# Learned estimates of DFT results for known or invented materials

When rhombohedral Nb$_{2}$Mo$_{2}$O$_{11}$ (R$\bar{3}$m) is calculated with ML-DFT (r2SCAN), the electronic permittivity by r2SCAN is 4.7.
We ran ML-r²SCAN+rVV10 with HSE06 band edges on Ibam SiSe2(110) on F-43m AlSb(100) and found that its valence offset (film less substrate) is -1.9 eV.
When the Ru(10$\bar{1}$0)–monolayer PtTe$_{2}$ interface is calculated with ML-r²SCAN+rVV10 with HSE06 band edges (remark: this method failed a lab check), the electron barrier is 1.1 eV.
When amorphous Hf73Zr13Y10Ti4 oxide is calculated with ML-r²SCAN+rVV10 (remark: a learned potential made the glass), the formation energy is -3.7 eV/atom.
When CaO(100) (Fm$\bar{3}$m) on Zr$_{2}$N$_{2}$S(0001) (P6$_{3}$/mmc) is calculated with ML-r²SCAN+rVV10 with HSE06 band edges, the valence offset (film less substrate) is -1.6 eV.
When CdSe(000$\bar{1}$) with a PdH overlayer is calculated with ML-r²SCAN with HSE06 band edges (remark: this method failed a lab check), the electron barrier is 0.0 eV.
When amorphous SiO$_{2}$-P$_{2}$O$_{5}$-Y$_{2}$O$_{3}$ (24.6 mol% P$_{2}$O$_{5}$ and 24.6 mol% Y$_{2}$O$_{3}$, balance SiO$_{2}$) is calculated with ML-r²SCAN with HSE06's shift (remark: a learned potential made the glass; this method failed a lab check), the predicted Tauc gap is 6.9 eV.
We ran an ML model of a learned potential on amorphous Si86Mg14 oxynitride with 17% N and found that its density is 2.5 g/cm³.
We ran ML-r²SCAN, averaged at 300 K, over all directions on Y2TiO5 (P4332) and found that its mean hole mass is 4 mₑ.
When monoclinic C$_{10}$H$_{8}$Br$_{2}$CdI$_{2}$N$_{2}$ (P2$_{1}$/c) is calculated with ML-DFT (r2SCAN), the static dielectric constant is 5.0.
When H$_\text{i}$ in orthorhombic Zn$_{2}$GaO$_{2}$N (Cmc2$_{1}$) is calculated with ML-r²SCAN with HSE06 band edges (remark: further charges may be stable), the transition level above valence band (+1/0) is 2.6 eV.
When monoclinic V$_{10}$Mo$_{2}$C$_{11}$ (Cm) is calculated with ML-DFT (r2SCAN), the predicted band gap is 0.0 eV.